Approximate values from a learned model for materials that may not exist (not calculations).

| Compound | Method | Remark | Static dielectric constant |
|---|---|---|---|
| a-Ta0.56Ba0.3Bi0.14O1.91 | ML-DFT (r2SCAN) | a learned potential made the glass | 16.5 |
| a-Si0.89Zr0.11OxNy (N/(N+O) = 0.49) | ML-DFT (r2SCAN) | a learned potential made the glass | 7.6 |
| a-Te0.76P0.24O2.12 | ML-DFT (r2SCAN) | a learned potential made the glass | 19.6 |
| a-B0.5Si0.32Ti0.18O1.75 | ML-DFT (r2SCAN) | a learned potential made the glass | 5.06 |
| amorphous Ge63In13Se24 | ML-DFT (r2SCAN) | a learned potential made the glass | 25.3 |
| a-Sn0.36In0.3Si0.22Zn0.12O1.73 | ML-DFT (r2SCAN) | a learned potential made the glass | 12.4 |
| amorphous As41Ga7Ge8Se44 | ML-DFT (r2SCAN) | a learned potential made the glass | 12.6 |
| amorphous Zn58Ga27W15 oxide | ML-DFT (r2SCAN) | a learned potential made the glass | 12.9 |
| non-crystalline In-Ge-Bi-O (cation ratio In:Ge:Bi = 81:10:9) | ML-DFT (r2SCAN) | a learned potential made the glass | 16.6 |
| a-Hf0.94Ba0.06O1.94 | ML-DFT (r2SCAN) | a learned potential made the glass | 18.4 |
| a-Ge0.61Si0.39O2 | ML-DFT (r2SCAN) | a learned potential made the glass | 4.80 |
| amorphous Sn43Se34Si23 oxide | ML-DFT (r2SCAN) | a learned potential made the glass | 9.1 |
| amorphous Al51Ti49 oxynitride with 50% N | ML-DFT (r2SCAN) | a learned potential made the glass | 20.3 |
| a-Ga0.51Sn0.49O1.745 | ML-DFT (r2SCAN) | a learned potential made the glass | 13.3 |
| a-Sn0.44Al0.33Zn0.23O1.605 | ML-DFT (r2SCAN) | a learned potential made the glass | 12.7 |
| a-Mg0.41Zr0.27Sn0.26Zn0.06O1.53 | ML-DFT (r2SCAN) | a learned potential made the glass | 15.7 |